Estimated by a model fitted to DFT

compound, system, functional, remark, result
alpha-Ge, complex of substitutional Mn and substitutional P (MnGe–PGe), ML-HSE06, shallow levels aren't counted, (0/+1) defect level above the top of the valence band 0.19 eV
cubic ZnSe, complex of a Sr substitutional on Zn and H at an interstitial site (Sr(Zn)–H(i)), ML-HSE06, -, binding energy (positive = bound) for Sr(Zn)^× + H(i)′ ⇌ (Sr(Zn)–H(i))′ 0.22 eV